compound & space group & method & result \\
\hline
B$_{2}$CaEuO$_{5}$ & P2$_{1}$/c & ML-DFT-r2SCAN & static permittivity 9.6 \\
Ga4GeBi2Se & I-42m & ML-r²SCAN+rVV10 & plasma frequency 1.12 eV \\